Approximate values from a learned model for real and hypothetical materials

With ML-HSE06 on a learned potential's paths, we obtain for As_i migration in LiBAs (space group P-3m1) (path: the easiest) an E_mig of 0.6 eV. With ML-DFT (r2SCAN), we obtain for Li on AlP (110) a specific interfacial energy of -1.9 J/m^2. With an ML model of a dielectric-dependent hybrid with spin–orbit coupling, we obtain for β-In0.25Ga1.75O3/β-Al1.25In0.5Ga0.25O3 on β-Ga2O3(−201) (remark: this method failed a lab check) a barrier height for holes going from β-In0.25Ga1.75O3 to β-Al1.25In0.5Ga0.25O3 of 0.0 eV. With ML-r2SCAN+rVV10, we obtain for Ta2O5–WO3 glass (48.1 mol% Ta2O5, 51.9 mol% WO3) (remark: a learned potential made the glass) an elastic modulus (E) of 64 GPa. Calculations on CaO–SiO2 glass (52 mol% CaO, 48 mol% SiO2) with ML-r2SCAN+rVV10 (remark: a learned potential made the glass) yield an elastic modulus (E) of 72 GPa. Calculations on GaAs with an a-Ta2Ti2O9 overlayer with ML-r2SCAN with hybrid band edges (remark: a learned potential made the glass; this method failed a lab check) yield a CBO (Ta2Ti2O9 relative to GaAs) of 0.9 eV. With ML-DFT (r2SCAN), we obtain for Pt4Sb (space group R-3m) an electrical resistivity at 300 K of 17 μΩ-cm. Calculations on Mo4C (space group P4/nmm) with ML-DFT (r2SCAN) yield an elastic shear modulus of 127 GPa. With ML-r2SCAN+rVV10, we obtain for SiO2–Al2O3–B2O3–TiO2 glass (82.9 mol% SiO2, 5.5 mol% Al2O3, 5 mol% B2O3, 6.6 mol% TiO2) (remark: a learned potential made the glass) a gravimetric density of 2.3 g cm⁻³. With ML-r2SCAN+rVV10, we obtain for a hexagonal InGaO3 (11-20)/monoclinic Ba3As14 (011) stack (remark: this method failed a lab check) a separation work of 0.7 J/m^2. With ML-DFT (r2SCAN), we obtain for a (11-20)-oriented surface of Co2Fe7Hf3 (space group R-3m) a r2SCAN E_ad(H2O) of -1.0 eV. Calculations on amorphous Al55Fe45 oxide with ML-r2SCAN+rVV10 (remark: a learned potential made the glass) yield a per-atom formation energy of -2.8 eV/atom.